Machine-learning estimates for real and hypothetical materials (not simulated directly)

ML-DFT (r2SCAN) gives Mn13CuGe3As10 [P-1] a predicted band gap of 0.00 eV.